Surrogate-model predictions

{"compound": "Fm-3m NaBr(100) on Fd-3m ZnAl2O4(100)", "method": "ML-r²SCAN+rVV10", "interfacial work of separation [J/m^2]": 0.87}
{"compound": "YP(100) on top of Cu(100)", "method": "ML-r²SCAN+rVV10", "interfacial work of separation [J/m^2]": 1.92}
{"compound": "Nb3Ge(100) on top of RbDyO2(10-14)", "method": "ML-r²SCAN+rVV10", "remark": "this method failed a lab check: work of separation", "interfacial work of separation [J/m^2]": 1.68}
{"compound": "Ca4Al6O13(100) on top of Sr2TiO4(001)", "method": "ML-r²SCAN+rVV10", "interfacial work of separation [J/m^2]": 1.37}
{"compound": "C2/m Sc2Si2O7(010) on Fddd RuGa2(001)", "method": "ML-r²SCAN+rVV10", "interfacial work of separation [J/m^2]": 1.12}
{"compound": "NaInS2(10-14) on top of orthorhombic CaSnO3(010)", "method": "ML-r²SCAN+rVV10", "interfacial work of separation [J/m^2]": 1.48}
{"compound": "Nb5Se4(110) on top of RuAl(110)", "method": "ML-r²SCAN+rVV10", "interfacial work of separation [J/m^2]": 2.07}
{"compound": "RuO2(110) on top of ScPtSb(110)", "method": "ML-r²SCAN+rVV10", "remark": "this method failed a lab check: work of separation", "interfacial work of separation [J/m^2]": 2.83}
{"compound": "Cmcm InI(010) on F-43m InSb(110)", "method": "ML-r²SCAN+rVV10", "interfacial work of separation [J/m^2]": 0.29}
{"compound": "Hf(0001) on top of O-terminated PdCoO2(0001)", "method": "ML-r²SCAN+rVV10", "remark": "this method has passed no lab check, and failed one on pairs that react", "interfacial work of separation [J/m^2]": 6.1}
{"compound": "Tl(10-11) on top of Li2CeP2(0001)", "method": "ML-r²SCAN+rVV10", "remark": "this method failed a lab check: work of separation", "interfacial work of separation [J/m^2]": 0.6}
{"compound": "VTc(110) on top of BaAg2(121)", "method": "ML-r²SCAN+rVV10", "interfacial work of separation [J/m^2]": 2.15}
{"compound": "AlP(110) on top of ZnIn2Se4(100)", "method": "ML-r²SCAN+rVV10", "interfacial work of separation [J/m^2]": 0.69}
{"compound": "Sn(110) on top of Pt(100)", "method": "ML-r²SCAN+rVV10", "interfacial work of separation [J/m^2]": 3.77}
{"compound": "Zr(0001) on top of Pt3Ge(112)", "method": "ML-r²SCAN+rVV10", "interfacial work of separation [J/m^2]": 4.96}
{"compound": "TaP(101) on top of Co2AlSi2(0001)", "method": "ML-r²SCAN+rVV10", "interfacial work of separation [J/m^2]": 2.69}